We used a machine-learned model to estimate what the named method would give for every value below; these are not calculations or measurements. Some random noise has been added.

For a film of Cu(111) on rutile-type MgF2(100) with an amount of O equivalent to 1/2 ML at the interface (remark: this method failed a lab check: a work of adhesion's change between two substrates), the surrogate r2SCAN+rVV10 interfacial work of separation is 0.81 J/m2.
System: one Sb atom in place of a host O atom with substitutional Te on the O site as its nearest neighbour in quartz-type GeO2; functional: surrogate HSE06; binding energy (cost of moving the two defects far apart, all species neutral): 0.2 eV.
Our surrogate HSE06 estimate of the total binding energy (energy released on assembling the neutral cluster from isolated neutral defects) for a vacancy decorated with two Se and one Ga on adjacent substitutional sites in Si (Fd-3m) is 7.0 eV.
Checked the surrogate HSE06 defect-pair binding energy for Br on the Ge sublattice with In on the Si sublattice as its nearest neighbour in SiGe (F-43m) (remark: all defects neutral) and got 2.4 eV.
Checked the surrogate HSE06 neutral-pair binding energy (positive when the pair is more stable than its separate neutral parts) for the Fe-on-Zr substitution in the first coordination shell of the Mo-on-Zr substitution in zircon, ZrSiO4 and got 1.9 eV.
Surrogate r2SCAN best-site segregation energy (interface minus semiconductor interior) for the Nb6C5/Si(111) heterointerface hosting substitutional B (remark: an idealized interface): about -0.8 eV.
In the surrogate HSE06 description of a single Ge2PV defect in silicon, the full dissociation energy (cost of separating the cluster into a vacancy and individual dopants, all neutral) is 2.8 eV.
Q: What is the surrogate r2SCAN impurity-modified work of separation for Ni(001) on VC(001) (rock salt structure) with 7.8 F atoms per square nanometre where the two meet (remark: not checked against measurements)? A: 1.2 J/m².
The value we adopt for the surrogate r2SCAN relaxed separation work of Ni(111) on spinel-type ZnAl2O4(001) with an amount of O equivalent to 0.53 ML trapped beneath the film (remark: not checked against measurements) is about 0.9 J/m2.
In the surrogate HSE06 description of the Pt interstitial in the first coordination shell of Zr at an interstitial site in MoS2 (P63/mmc), the pair dissociation energy (energy needed to split the neutral pair into isolated neutral defects) is 0.5 eV.
For interstitial Li and one Te atom in place of a host O atom on neighbouring sites in SnO (remark: all defects neutral), the pairwise binding energy expected from surrogate HSE06 is 0.57 eV.
Estimated pair dissociation energy (energy needed to split the neutral pair into isolated neutral defects) for Sb occupying one N site paired with an extra Pd atom between lattice sites at nearest-neighbour distance in β-Si3N4 (surrogate HSE06): about 0.5 eV.
